* Pb6Cr2AsBr3 (P63/m): ML-r2SCAN+rVV10 estimated band gap with spin-orbit coupling 0.2 eV
* Na3InAs2 (Pc, monoclinic): ML-DFT-r2SCAN vibrational free energy (200 K) -5 meV/atom